Values estimated by a neural network

Pu3Si (R-3m), (01-15) surface
functional: ML-DFT (r2SCAN)
surface energy: 1.10 J/m2

R-3 In6WO12(0001) on P-3m1 CaZn2As2(10-11)
functional: ML-r2SCAN+rVV10 with HSE06 band edges
valence offset (film less substrate): -3.71 eV

ZnTe0.3125Se0.6875/Al0.25Ga0.75As0.5625Sb0.4375 heterojunction (substrate: GaAs(001))
functional: ML-HSE06 + spin-orbit coupling
remark: this method failed a lab check
hole barrier from the first layer into the second: -0.84 eV

monoclinic Pt1 S3 Sn1 (#14), at 300 K
functional: ML-r2SCAN+rVV10
isotopically pure lattice thermal conductivity: 2.40 W/(m K)

monoclinic Al1 Ba1 Ga2 O6 (001) surface (#15), from the bulk band edges
functional: ML-hybrid DFT (HSE06)
ionization energy: 6.56 eV

rhombohedral LiGaO2 (lithium gallium oxide) (#166)
functional: ML-DFT (r2SCAN)
mean lattice thermal conductivity with one isotope of each element at 300 K by the Boltzmann equation in r2SCAN: 10.7 W/(m K)

trigonal Ga1 Li1 N1 (#164), migration of the gallium vacancy, ion charge: 2, path: the easiest
functional: ML-r2SCAN on a learned potential's paths
migration barrier: 1.55 eV

orthorhombic Fe1 Ni1 Si3 Th2 (#42)
functional: ML-DFT (r2SCAN)
mean linear thermal expansion at 300 K: 9.2 ppm/K

tetragonal Fe1 Mg3 Y4 (101) surface (#123)
functional: ML-DFT (r2SCAN)
work function: 3.13 eV

tetragonal La2 S6 Sb1 Tl3 (#124)
functional: ML-hybrid DFT (HSE06)
estimated band gap: 0.87 eV

Ca10MnGa3Ni3Sb4 (P2/m)
functional: ML-r2SCAN+rVV10
formation energy: -0.71 eV/atom

rhombohedral TiNb(PO4)3 (niobium titanium phosphate) (#161)
functional: ML-DFT (r2SCAN)
mean electron effective mass: 5.2 m_e

amorphous Ga16As9S66Te9
functional: ML-r2SCAN+D3
remark: a learned potential made the glass
formation energy: -0.22 eV/atom

monoclinic Ba3 In3 Pd1 (110) surface (#12)
functional: ML-DFT (r2SCAN)
work function: 2.25 eV

rhombohedral NaTmS2(10-14) deposited on trigonal Ge2Sb2Te5(0001)
functional: ML-r2SCAN+rVV10 with HSE06 band edges
remark: 4f levels left out
valence offset (film less substrate): -1.05 eV

hexagonal Ga1 Hf4 Pa3 Se4 (#190)
functional: ML-DFT (r2SCAN)
bulk modulus: 123 GPa

a-Te63S24Si13
functional: ML-r2SCAN with HSE06's shift
remark: a learned potential made the glass; this method failed a lab check
estimated Tauc gap: 0.68 eV

cubic Ge(110) on rhombohedral B6P(10-11)
functional: ML-r2SCAN+rVV10
remark: this method failed a lab check
work of separation: 2.98 J/m²

Nb(110) on ZnAl2O4(001) (spinel structure)
functional: ML-r2SCAN+rVV10
remark: this method failed a lab check
work of separation: 1.43 J/m²

triclinic Cr2 Mg1 O15 Sr1 V5 (#2)
functional: ML-hybrid DFT (HSE06)
estimated band gap: 1.89 eV

trigonal F6 Na1 Ru1 Tl1 (#149)
functional: ML-DFT (r2SCAN)
estimated band gap: 0.60 eV

orthorhombic Cl3 F1 H2 Rb2 (#42), neutral fluorine-site vacancy, F-rich
functional: ML-r2SCAN+rVV10
formation energy: 5.44 eV

a-Al0.71B0.29O0.85N0.44
functional: ML-DFT (r2SCAN)
remark: a learned potential made the glass
static dielectric constant: 8.0

amorphous Si59Ta26Ge15 oxide
functional: ML-DFT (r2SCAN)
remark: a learned potential made the glass
static dielectric constant: 6.36